Task: estimate the ML-r2SCAN+rVV10 result for SrClBr2 (space group C2/m).
Answer: predicted SOC-corrected minimum direct gap 2.8 eV

Q: What does ML-r²SCAN give for ordered Hf₀.₂Ti₀.₈N (space group I4/m, no. 87)?
A: The lowest volume plasmon energy Ep is 4 eV.

Q: What does ML-r2SCAN+rVV10 give for I4/mmm Ca₄Sb₂O(001)/Imm2 BaSi₆N₈(100)?
A: The interface dipole potential is -1.0 eV.

Q: What does ML-r²SCAN give for NaTi(CN2)2 (space group R-3m)?
A: The predicted SOC-corrected minimum direct gap is 0.7 eV.